Q: What does ML-r2SCAN give for the magnesium gallium vanadium sulfide MgGaVS<sub>4</sub> [Imma]?
A: The hole effective mass is 2.47 m0.

Task: estimate the ML-r2SCAN result for La<sub>6</sub>Ta<sub>2</sub>Zn<sub>11</sub>P<sub>12</sub>Pt<sub>10</sub>Rh<sub>9</sub> [P3m1].
Answer: rigidity modulus 55 GPa

Task: estimate the ML-r2SCAN result for the YbCu<sub>5</sub>SnPt<sub>6</sub>Rh<sub>2</sub>(10-10) surface [P-62m].
Answer: fluorine adsorption energy calculated with the r²SCAN functional -0.95 eV

Task: estimate the ML-r2SCAN result for the In<sub>2</sub>P<sub>3</sub>N<sub>7</sub>(1 0 0) surface [P-42<sub>1</sub>m].
Answer: surface energy 1.43 J m-2

Q: What does ML-PBEsol give for the (1 1 2) surface of TiNbV intermetallic [Pmmm]?
A: The surface energy is 2.24 J m-2.

Task: estimate the ML-r2SCAN result for the interchange of one P atom and one V atom in vanadium phosphide V<sub>3</sub>P<sub>4</sub> [R-3m] (charge: 0).
Answer: defect formation energy E<sub>form</sub> of a closely spaced antisite pair 4.06 eV

Task: estimate the ML-r2SCAN result for Mg3ScAl4Sn8 [R-3m].
Answer: rigidity modulus 15.2 GPa

Task: estimate the ML-r2SCAN+U result for Zn<sub>2</sub>Ni<sub>2</sub>Sn<sub>3</sub>PbO<sub>12</sub> [Cc] (remark: without LO-TO splitting).
Answer: highest optical phonon frequency at Γ 662 cm^-1

Q: What does ML-r2SCAN+rVV10 give for the InGeCl<sub>3</sub> homobilayer (remark: this method failed a lab check)?
A: The work of adhesion is 0.240 J m-2.

Task: estimate the ML-r2SCAN result for Mg<sub>2</sub>Co<sub>3</sub>Ni<sub>4</sub>Pd<sub>3</sub> intermetallic [P4/mmm].
Answer: plasma energy ħω_p 5.08 eV

Q: What does ML-DD-RSH-CAM give for a P dopant on a S site in LaScSe<sub>2</sub>S [I-42m] (remark: further charges may be stable)?
A: The (0/1-) defect level above the top of the valence band is 0.50 eV.

Task: estimate the ML-HSE06 result for the gallium selenide Ga<sub>8</sub>Se [P2<sub>1</sub>/m].
Answer: estimated band gap E<sub>g</sub> 0.00 eV